Machine-learning estimates for possibly hypothetical materials

ML-DFT (r2SCAN) gives Pb₂NaIO₆ (No. 14) (at 300 K) a lattice thermal conductivity without isotope scattering of 0.99 W/(m·K).